Estimates for ideal, clean interfaces

Within surrogate r2SCAN+rVV10, the cubic TiW(110) [bcc (110)]/antiperovskite Sr3BiN(110) interface (remark: this method failed a lab check: work of separation) is found to have a work of separation (WoS) of 1.03 J/m^2.
Within surrogate r2SCAN+rVV10, the cubic YMg(110)/orthorhombic perovskite NaMgF3(010) interface (remark: this method failed a lab check: work of separation) is found to have a work of separation (WoS) of 0.85 J/m^2.
the orthorhombic Ru2Si(100)/hexagonal Tb(0001) interface was studied in surrogate r2SCAN+rVV10, where its work of separation (WoS) equals 4.64 J/m^2.
the CrB-type TaB(010)/kagome CoSn(10-10) interface was studied in surrogate r2SCAN+rVV10, where its work of separation (WoS) equals 4.22 J/m^2.